Output of a DFT surrogate for possibly hypothetical materials:

ML-DFT-r2SCAN run on Au2HfRh (P4/mmm, No. 123) finished: mean imaginary part of the interband dielectric function from 800 to 2500 nm = 16